Estimated by a model fitted to DFT

* I41/amd Mo2N(100) on Cmcm KCuO2(010): surrogate r2SCAN+rVV10 (remark: this method failed a lab check: work of separation) separation work 0.3 J m⁻²
* Fm-3m Co(111) on R-3m SrCN2(11-20): surrogate r2SCAN+rVV10 (remark: this method failed a lab check: work of separation) separation work 0.6 J m⁻²